Machine-learning estimates, not calculations

With surrogate r²SCAN+rVV10, we obtain for cubic yttrium dihydride (111) on a cubic niobium carbide (100) substrate a work of separation of 2.08 J m⁻².
With surrogate r²SCAN+rVV10, we obtain for P63/mmc Hf3Al3C5(0001) on Pnma PtSi(101) a work of separation of 3.11 J m⁻².